Estimates for ideal, clean interfaces

formula; method; W_sep [J m⁻²]
PtCoO2(0001) on Ni2B(101); estimated r2SCAN+rVV10; 5.47